Surrogate-model predictions

α-Al2O3, S_O-Cu_i pair
functional: ML-estimated HSE06
remark: shallow levels aren't counted
transition level above valence band (+3/+2): 1.03 eV

monoclinic HfO2 in P21/c, Be interstitial directly beside one C atom in place of a host O atom
functional: ML-estimated HSE06
remark: shallow levels aren't counted
ε(0/-2) − E_V: 5.26 eV